# Surrogate-model predictions for known or invented materials (not calculations)

strontium lanthanum titanium nitride (SrLa2TiN4) (space group Fmm2) / ML-r2SCAN shifted to the HSE06 gap / refractive index at 589 nm: 2.93
Tl4Si2O7Te3 (space group I41/amd) / ML-r2SCAN shifted to the HSE06 gap / refractive index at 589 nm: 2.97
Ni5(SO4)4 (space group P-1) / ML-r2SCAN+U shifted to the HSE06 gap / refractive index at 589 nm: 1.77
Ca2HfTi2Nb6O16 (space group R3) / ML-r2SCAN+U shifted to the HSE06 gap / refractive index at 589 nm: 3.22
BiMgGeBr6 (space group P312) / ML-r2SCAN shifted to the HSE06 gap with spin–orbit coupling / refractive index at 589 nm: 2.61
Li3Tl(NO3)4 (space group R32) / ML-r2SCAN shifted to the HSE06 gap / refractive index at 589 nm: 1.77
iron cobalt oxide (FeCoO3) (space group P63cm) / ML-r2SCAN+U shifted to the HSE06 gap / refractive index at 589 nm: 2.78
bismuth vanadium oxide (Bi24V2O41) (space group P222) / ML-r2SCAN shifted to the HSE06 gap with spin–orbit coupling / refractive index at 589 nm: 2.56
Sr2FeSbO6 (space group Fm-3m) / ML-r2SCAN+U shifted to the HSE06 gap / refractive index at 589 nm: 2.06
Ba3Sr3As4O16 (space group P3) / ML-r2SCAN+U shifted to the HSE06 gap / refractive index at 589 nm: 1.75
K4Ir2OCl10 (space group I4/mmm) / ML-r2SCAN+rVV10 shifted to the HSE06 gap / refractive index at 589 nm: 1.91
MnFe2SiP4O16 (space group P-1) / ML-r2SCAN shifted to the HSE06 gap / refractive index at 589 nm: 1.79
CsFrB2Cl8 (space group R-3) / ML-r2SCAN+rVV10 shifted to the HSE06 gap / refractive index at 589 nm: 1.67
sodium scandium terbium sulfide (Na2ScTbS4) (space group P2/m) / ML-r2SCAN shifted to the HSE06 gap / refractive index at 589 nm: 2.41
calcium lanthanum antimonide (Ca3LaSb3) (space group C2/c) / ML-r2SCAN+rVV10 shifted to the HSE06 gap / refractive index at 589 nm: 4.08
RbCuCl2F (space group I4/mcm) / ML-r2SCAN shifted to the HSE06 gap / refractive index at 589 nm: 1.92
K2Te2O3 (space group C2) / ML-r2SCAN shifted to the HSE06 gap / refractive index at 589 nm: 2.06
C12H9N5PtS2 (space group P-1) / ML-r2SCAN+rVV10 shifted to the HSE06 gap / refractive index at 589 nm: 2.10
LiNi4MgV3O13 (space group P21/m) / ML-r2SCAN shifted to the HSE06 gap / refractive index at 589 nm: 2.21
potassium bismuth vanadium oxide (K3BiV2O8) (space group P21/m) / ML-r2SCAN shifted to the HSE06 gap / refractive index at 589 nm: 1.99
BaAl2Te4 (space group P2/m) / ML-r2SCAN shifted to the HSE06 gap with spin–orbit coupling / refractive index at 589 nm: 2.81
potassium beryllium oxide (K10Be4O9) (space group P-1) / ML-r2SCAN shifted to the HSE06 gap / refractive index at 589 nm: 1.62
CaZnPF (space group P4/nmm) / ML-r2SCAN shifted to the HSE06 gap / refractive index at 589 nm: 2.82
Li4Al3Si3O12Cl (space group P-43n) / ML-r2SCAN shifted to the HSE06 gap / refractive index at 589 nm: 1.54
CdGe8H6Br2N5 (space group P1) / ML-r2SCAN+rVV10 shifted to the HSE06 gap / refractive index at 589 nm: 2.48
Cs5AsSi4S12 (space group P42/m) / ML-r2SCAN+rVV10 shifted to the HSE06 gap / refractive index at 589 nm: 2.13
CaCdGe2O6 (space group C2/c) / ML-r2SCAN shifted to the HSE06 gap / refractive index at 589 nm: 1.84
NaMgZn2InS5 (space group P21/m) / ML-r2SCAN shifted to the HSE06 gap / refractive index at 589 nm: 2.36
PbMn3Br8 (space group R-3m) / ML-r2SCAN+U+rVV10 shifted to the HSE06 gap / refractive index at 589 nm: 2.07
radium titanium fluoride (RaTiF6) (space group R-3) / ML-r2SCAN shifted to the HSE06 gap / refractive index at 589 nm: 1.62
ScAlP2S8 (space group P-1) / ML-r2SCAN+rVV10 shifted to the HSE06 gap / refractive index at 589 nm: 2.41
C15H14N2Se2S (space group P-1) / ML-r2SCAN+rVV10 shifted to the HSE06 gap / refractive index at 589 nm: 2.05